Machine-learning estimates, not calculations

* Cu2O (Pn-3m), S migration by the interstitial mechanism, cuprite, charge 0: ML-predicted DFT (r2SCAN) migration barrier 0.6 eV
* GeO2 (P42/mnm), Mo migration by the interstitial mechanism, rutile, charge 0: ML-predicted DFT (r2SCAN) migration barrier 1.46 eV
* HfO2 (Pca21), W migration by the interstitial mechanism, polar orthorhombic, charge 0: estimated hybrid DFT (HSE06) migration barrier 2.34 eV
* SiC (F-43m), Re migration by the interstitial mechanism, 3C, charge 0: estimated DFT (r2SCAN) migration barrier 1.89 eV
* monoclinic zirconium oxide, diffusion of O-site As via O vacancies, q=-1: estimated hybrid DFT (HSE06) migration barrier 2.98 eV
* rock-salt magnesia, diffusion of Mg-site Mn via Mg vacancies, q=-2: surrogate DFT (r2SCAN) migration barrier 2.06 eV
* zinc-blende cadmium(II) telluride, Mo hopping between interstitial positions, q=+4: ML-estimated hybrid DFT (HSE06) migration barrier 1.35 eV
* fluorite-type cobalt disilicide, diffusion of Si-site Ag via Si vacancies: estimated DFT (r2SCAN) migration barrier 1.9 eV
* β-gallia, Pt hopping between interstitial positions, q=+1: ML-predicted DFT (r2SCAN) migration barrier 0.57 eV